Surrogate-model predictions

{"compound": "Pm-3m Sc3InN(110) on Fd-3m LaMg2(111)", "method": "ML-estimated r2SCAN+rVV10", "work of separation [J/m²]": 1.6}
{"compound": "molybdenum diphosphide (010) (Cmc2₁) deposited on silica(001) (P4₁2₁2)", "method": "ML-estimated r2SCAN+rVV10", "remark": "this method failed a lab check: work of separation", "work of separation [J/m²]": 1.8}
{"compound": "nickel monoaluminide (110) (Pm3̄m) deposited on gallium phosphide (110) (F4̄3m)", "method": "ML-estimated r2SCAN+rVV10", "remark": "this method failed a lab check: work of separation", "work of separation [J/m²]": 1.5}
{"compound": "PtIn₂(111) (Fm3̄m) deposited on CaSnF₆(112̄0) (R3̄)", "method": "ML-estimated r2SCAN+rVV10", "remark": "this method failed a lab check: work of separation", "work of separation [J/m²]": 0.5}
{"compound": "barium hydride iodide (001) (P4/nmm) deposited on Rb₂HgO₂(001) (I4/mmm)", "method": "ML-estimated r2SCAN+rVV10", "work of separation [J/m²]": 0.1}
{"compound": "CoAl(110) on Ni2Si(101) (Co2Si structure)", "method": "ML-estimated r2SCAN+rVV10", "remark": "this method has passed no lab check, and failed one on pairs that react", "work of separation [J/m²]": 3.7}
{"compound": "F-43m InAs(100) on F-43m TiCoSb(110)", "method": "ML-estimated r2SCAN+rVV10", "work of separation [J/m²]": 2.1}
{"compound": "Pt₃Ge(211) (I4/mcm) deposited on LaRu₂(111) (Fd3̄m)", "method": "ML-estimated r2SCAN+rVV10", "work of separation [J/m²]": 3.6}